formula	symmetry	system	theory	remark	result
Pd4Zn3Pu	R-3m	(0001) surface	ML-BEEF-vdW, on RPBE's structures	-	OH adsorption energy (BEEF-vdW) -0.8 eV
Rh₂IrSb	I4/mmm, tetragonal	-	ML-r²SCAN	-	plasma frequency 4.9 eV
Co₂NbZr	P2₁/m, monoclinic	V_Nb×, Nb-rich	ML-r²SCAN	-	energy of formation 2.9 eV
Si0.65625Ge0.34375/Si0.96875Sn0.03125 on Si0.5625Ge0.4375(001)	-	-	ML-HSE06 with spin–orbit coupling	this method failed a lab check	electron barrier from the first layer into the second layer -0.2 eV
Fe2Se3	C2/c	temperature: 300	ML-r²SCAN	-	isotopically pure average lattice thermal conductivity at 300 K (r2SCAN, BTE) 1.2 W/mK
Ag₃Cu₅Zn₂Ta₃	R3m, rhombohedral	-	ML-r²SCAN	-	predicted electronic band gap 0.0 eV
Nb₃LiO₈	Cmcm, orthorhombic	(151) surface plane	ML-r²SCAN	-	specific surface energy 0.6 J m⁻²
GaAuTa₂	Pmmm, orthorhombic	-	ML-r²SCAN	-	plasma frequency 5.5 eV
Sc₂Si	R3̄, rhombohedral	-	ML-r²SCAN+D4	-	predicted electronic band gap 0.0 eV
wolframite-type InNbO₄(110)/bixbyite Lu₂O₃(100) interface	-	-	ML-r²SCAN+rVV10 with HSE06 band edges	-	hole barrier from the film into the substrate -0.7 eV
Hf	P63/mmc	dilute Be solute	ML-r²SCAN	-	enthalpy of solution from the pure element 0.3 eV
RhGa in contact with BAs(110)	-	-	ML-r²SCAN	-	specific interfacial energy 1.4 J m⁻²
Pd(111) deposited on O-terminated PtCoO₂(0001)	-	-	ML-r²SCAN+rVV10	this method failed a lab check	work of separation 2.8 J m⁻²
IrSn₂ in contact with Cd₂SeTe(001)	-	-	ML-r²SCAN with HSE06 band edges	this method failed a lab check	electron Schottky barrier 0.1 eV
InNi₂As	P6₃/mmc, hexagonal	(0001) surface plane	ML-RPBE	-	ΔE_C (RPBE) 2.8 eV
a-Si₀.₄₂Mg₀.₂₈Sr₀.₂₄Ti₀.₀₆OxNy (N/(N+O) = 0.23)	-	-	ML-r²SCAN	a learned potential made the glass	predicted bandgap with tail states 2.9 eV